| Formula | Symmetry | Method | Bulk resistivity × electron mean free path [×10⁻¹⁶ Ω m²] |
|---|---|---|---|
| orthorhombic LaPd4Al | Cmmm | ML-DFT-r2SCAN | 18.0 |
| Zr4MgY | C2/c | ML-DFT-r2SCAN | 25.1 |
| tetragonal NpH2 | I4/mmm | ML-r2SCAN+rVV10 | 41.5 |
| orthorhombic La4Ru3Rh | Pmmm | ML-DFT-r2SCAN | 14.0 |
| hexagonal Sc3Ge2 | P63mc | ML-DFT-r2SCAN | 38.4 |
| tetragonal Cu4AuZn5 | P4/mmm | ML-DFT-r2SCAN | 8.4 |
| rhombohedral Mg9Al8Zn3 | R-3m | ML-DFT-r2SCAN | 14.7 |
| orthorhombic Lu2NiBi6 | Cmmm | ML-DFT-r2SCAN | 19.3 |
| orthorhombic LaScPt2Sn4 | Amm2 | ML-DFT-r2SCAN | 23.8 |
| tetragonal CrFeRh14 | P4/mmm | ML-DFT-r2SCAN | 7.1 |
| tetragonal NNiSr2 | P4/mmm | ML-DFT-r2SCAN | 21.3 |
| hexagonal Be | P63/mmc | ML-DFT-r2SCAN | 13.1 |
| tetragonal Ca2MgPt4Rh3 | P-4m2 | ML-DFT-r2SCAN | 14.7 |
| orthorhombic Ti5RhIr6 | Immm | ML-DFT-r2SCAN | 22.3 |
| orthorhombic Cu7Zn2Ga2 | Imm2 | ML-DFT-r2SCAN | 10.3 |
| rhombohedral Y9Zn9Cu9Pt4 | R3m | ML-DFT-r2SCAN | 18.5 |
| orthorhombic UFe2SiC | Cmcm | ML-DFT-r2SCAN | 34.4 |
| hexagonal La2Ti5Zn5Cu8Ni2Pd2 | P-6m2 | ML-DFT-r2SCAN | 18.8 |
| orthorhombic Fe2TaSi | Cmcm | ML-DFT-r2SCAN | 23.5 |
| hexagonal AuIn6Sn2 | P-62m | ML-DFT-r2SCAN | 13.9 |
| hexagonal YFe3Ga2 | P6/mmm | ML-DFT-r2SCAN | 19.1 |
| monoclinic Zr2CoAs | C2/m | ML-DFT-r2SCAN | 24.7 |
| Ba8Zn2Sn4Pd3Pt | P2 | ML-DFT-r2SCAN | 83 |
| monoclinic Sc4GeAs2S | P2/m | ML-DFT-r2SCAN | 48.6 |